ML-r2SCAN predicts that Al1 Bi1 Sc1 in P-62m, No. 189 has an electronic density of states at the Fermi level N(E_F) of 0.442 per eV per atom.